Formula & Theory & Free energy of segregation to grain boundaries [eV] \\
\hline
solid solution of barium in gold at a temperature of 900 K & ML-r2SCAN & -1.57 \\
Tc in Cu at 450 K & ML-r2SCAN & -0.30 \\
solid solution of oxygen in copper at a temperature of 850 K & ML-r2SCAN & -0.79 \\
Sr in Mo at 400 K & ML-r2SCAN & -2.23 \\
solid solution of iridium in ruthenium at a temperature of 600 K & ML-r2SCAN & -0.16 \\
solid solution of iridium in ruthenium at a temperature of 750 K & ML-r2SCAN & -0.16 \\
solid solution of germanium in cobalt at a temperature of 500 K & ML-r2SCAN & -0.33 \\
solid solution of cobalt in platinum at a temperature of 900 K & ML-r2SCAN & 0.05 \\
Cr in Rh at 550 K & ML-r2SCAN & -0.11 \\
solid solution of bromine in aluminum at a temperature of 400 K & ML-r2SCAN & -1.65 \\
solid solution of zirconium in gold at a temperature of 750 K & ML-r2SCAN & -0.18 \\
Pt in Au at 650 K & ML-r2SCAN & -0.06 \\